As₃Br₈Cl₅NpZn₉ in P1̄, No. 2
functional: ML-r2SCAN+rVV10 shifted to the HSE06 gap
refractive index at 589 nm: 2.2

MoPo₂Te₂Zn₂ in C2/c, No. 15
functional: ML-r2SCAN shifted to the HSE06 gap+SOC
refractive index at 589 nm: 3.7

EuFFr₂O₁₀Si₄ in P2₁/m, No. 11
functional: ML-r2SCAN shifted to the HSE06 gap
refractive index at 589 nm: 1.6

AgIn₅S₄Te₄ in P4̄2m, No. 111
functional: ML-r2SCAN+rVV10 shifted to the HSE06 gap
refractive index at 589 nm: 3.0

CsKMoS₄ in P2₁/m, No. 11
functional: ML-r2SCAN+rVV10 shifted to the HSE06 gap
refractive index at 589 nm: 2.6

C₁₃H₁₄AgClN₂O₄V₂ in P1̄, No. 2
functional: ML-r2SCAN+rVV10 shifted to the HSE06 gap
refractive index at 589 nm: 2.0

Br₃F₃N₃P₃ in Cmc2₁, No. 36
functional: ML-r2SCAN+rVV10 shifted to the HSE06 gap
refractive index at 589 nm: 1.7

FeO₆SrTe₂ in C2/c, No. 15
functional: ML-r2SCAN shifted to the HSE06 gap
refractive index at 589 nm: 2.0